crystal & theory & remark & valence band discontinuity ΔEv (positive if higher in the first layer) [eV] \\
\hline
SrₓPb₁₋ₓTiO₃ (x = 0.5)/BaHfₓTi₁₋ₓO₃ (x = 0.75) heterojunction on Ba₀.₅Pb₀.₅HfO₃(001) & an ML model of a dielectric-dependent hybrid + SOC & this method failed a lab check & 0.98 \\
CaₓPb₁₋ₓHfO₃ (x = 0.5)/AgNbO₃ heterojunction on NdScO₃(001) & an ML model of a dielectric-dependent hybrid + SOC & this method failed a lab check & 0.24 \\
PbZrₓTi₁₋ₓO₃ (x = 0.25)/SrHfO₃ heterojunction on AgTaO₃(001) & an ML model of a dielectric-dependent hybrid + SOC & this method failed a lab check & 1.41 \\
β-(AlₓGa₁₋ₓ)₂O₃ (x = 0.125)/β-Ga₂O₃ heterojunction on β-Al₂O₃(2̄01) & an ML model of a dielectric-dependent hybrid + SOC & this method failed a lab check & -0.03 \\